## F-43m GaP(110) on Pmn21 Ag3PS4(100)
ML-r²SCAN+rVV10 with HSE06 band edges results
valence offset (film less substrate): 0.69 eV

## Ge4H5N3O5 (P-1)
ML-r²SCAN+rVV10 results
mean electron mass: 0.52 m_e

## Ba3AlBiPt2O11 (P-3m1)
ML-r²SCANh results
remark: without LO-TO splitting
top optical phonon: 719 cm-1

## CuPd(110) bonded to monoclinic tungsten trioxide-type WO3(010)
ML-r²SCAN+rVV10 with HSE06 band edges results
electron barrier: 0.07 eV

## Ba8NiCu2 (C2/m), (100) slab
an ML model of the study of adsorption in HSE06+D4 (starting from r²SCAN's structures) results
adsorption energy of O by HSE06+D4: -2.53 eV

## SrCaPbZr3O9 (P1), at 300 K
ML-DFT (r2SCAN) results
isotopically pure lattice thermal conductivity: 1.70 W/(m K)

## MgS/Ge0.875Sn0.125 on Ge(001)
ML-HSE06 + spin-orbit coupling results
remark: this method failed a lab check
hole barrier from the first layer into the second: -2.49 eV

## AsSP2 (P1)
ML-r²SCAN+D4 results
shear modulus: 10.3 GPa

## Rh3ZnC (Pm-3m), (210) slab
ML-RPBE results
adsorption energy of CO by RPBE: -1.86 eV

## ordered Ba0.5Sr0.5CdPt (Pnma), neutral vacant Cd site (Va_{Cd}), Cd-rich
ML-DFT (r2SCAN) results
defect formation energy: 1.12 eV

## LiGeBr3 (R3c)
ML-r²SCAN+rVV10 results
hole mass: 0.96 m_e

## Ba0.5Sr0.5ZrO3/KTaO3 on NdGaO3(001)
an ML model of a dielectric-dependent hybrid + spin-orbit coupling results
remark: this method failed a lab check
electron barrier from the first layer into the second: -1.60 eV